A machine-learned model estimated all of the following values to approximate the stated functional; they are not calculations or measurements. Some random noise has been added.

For a system consisting of C incorporated on the Se sublattice complexed with Mo incorporated on the Zn sublattice in zinc selenide (ZnSe), the estimated HSE06 hybrid DFT binding energy (positive if they attract) (between neutral defects) is 4.26 eV.
Estimated HSE06 hybrid DFT binding energy (positive if they attract) (between neutral defects) for the H-As pair (H_F–As_F) in cubic CaF2: about 1.9 eV.
What does estimated HSE06 hybrid DFT give for the interstitial binding energy (relative to the existing neutral cluster and a distant neutral interstitial, positive if bound) of the vacancy-centred Be4V cluster in α-germanium with one Mo atom in an interstitial position attached? about 1.2 eV.
In this work, the relaxed work of separation (impurity left on the energetically preferred surface) for Ta (110) on ZrO₂ (101) (tetragonal zirconia structure) with P at 11.7 atoms per nm² between them (remark: not checked against measurements) at the estimated r2SCAN meta-GGA level is 0.3 J m⁻².
Modelling Sb (0001)/B-terminated ZrB₂ (0001) (aluminium diboride type) with 1.2e15 S atoms per square centimetre between film and substrate (remark: this method has passed no lab check, and failed one on pairs that react) with estimated r2SCAN+rVV10, one finds that the relaxed separation work is about 0.46 J m⁻².
Within estimated r2SCAN meta-GGA, the best-site segregation energy (interface minus semiconductor interior) for the vanadium interstitial at the boundary between Si (001) and a film of HfGe (remark: an idealized interface) comes to -1.7 eV.
As for palladium in an interstitial position paired with hafnium in an interstitial position in rhombohedral perovskite LaAlO3, the complex binding energy for neutral pair from neutral constituents (positive means attraction) with estimated HSE06 hybrid DFT comes out at 1.2 eV.
